Surrogate-model predictions

When a Mo5Ge3 (110)/β-W (110) stack is calculated with ML-predicted r2SCAN+rVV10, the W_sep is 5.27 J/m^2.